OsAsS in #61, osmium vacancy (VOs), under the most favorable growth conditions for the defect; ML-r²SCAN+rVV10 with HSE06 band edges (remark: further charges may be stable); defect formation energy E^f for a mid-gap Fermi level: 2.62 eV
Cu3CoS4 in I-42m; ML-DFT (PBEsol); electron-phonon resistivity at 300 K: 36.1 μΩ-cm
Zr3BaSn2S3 in #189; ML-DFT (r2SCAN); compression modulus: 77 GPa
Rb4SrPu3O12 in #229; ML-r²SCAN+U; predicted E_gap: 0.94 eV
CsDySe2 in #166, T/K = 300; ML-r²SCAN+rVV10; κ_lat without phonon-isotope scattering: 3.05 W m-1 K-1
PtB2S4O16 in P-1, (100) surface; ML-r²SCAN+rVV10; surface energy: 0.18 J m-2
Mg3Al2Tl3Si4Sn6 in #166, (0001) surface; ML-r²SCAN+rVV10; surface energy: 0.37 J m-2
MgAl2O4 in #63, magnesium-site chromium (CrMg); ML-r²SCAN with HSE06 band edges (remark: further charges may be stable); charge-state transition level (0/−) referenced to the VBM: 6.63 eV
P-4m2 AlInP2(100) [zincblende (110)]/Fm-3m NiSi2(111); ML-r²SCAN+rVV10 (remark: this method failed a lab check); work of separation W_sep: 1.44 J m-2
La6OsS2O18 in #1, (010) surface, from the bulk band edges; ML-hybrid DFT (HSE06); ionization energy: 5.65 eV
HfSnO4 in Pmmm; ML-DFT (r2SCAN); ε∞: 4.21
C2/m AlNbO4(001) on Pbam Ca2SnO4(010); ML-r²SCAN+rVV10 with HSE06 band edges; barrier height for holes going from AlNbO4 to Ca2SnO4: -0.50 eV
Ba2Sr2MnSnO8 in P21/c; ML-r²SCAN, quasi-harmonic to first order; mean linear thermal expansion coefficient at 300 K from r2SCAN: 10.7 ×10⁻⁶ K⁻¹
Ca4AlNbO8 in #14, niobium vacancy (VNb); ML-r²SCAN with HSE06 band edges (remark: further charges may be stable); charge-state transition level (0/−) referenced to the VBM: 1.60 eV
Sr2F5 in #12; ML-DFT (r2SCAN); shear elastic modulus: 31.4 GPa
Sr2FeTiO6 in #123, neutral oxygen vacancy (VO), O-rich limit; ML-r²SCAN+U; formation energy: 0.62 eV